Machine-learning estimates, not calculations

## diamond cubic silicon, (P_Si–Fe_i) defect complex
ML-HSE06 results
binding energy (positive if they attract) (P_Si(+1) + Fe_i(0) + e⁻ → P_Si–Fe_i(0)): 0.01 eV

## HfO2 (Pca21), B on Hf's site next to Ti on Hf's site
ML-predicted HSE06 results
binding energy (positive if they attract) (B_Hf(-3) + Ti_Hf(-2) → B_Hf–Ti_Hf(-5)): -0.42 eV

## alpha-quartz silica (#154), (Al_Si–Fe_Si) defect complex
ML-HSE06 results
binding energy (positive if they attract) (Al_Si(0) + Fe_Si(0) → Al_Si–Fe_Si(0)): 1 eV

## β-Ga2O3 (C2/m), N on O's site next to P on Ga's site
ML-predicted HSE06 results
binding energy (positive if they attract) (N_O(+4) + P_Ga(+2) → N_O–P_Ga(+6)): -1.81 eV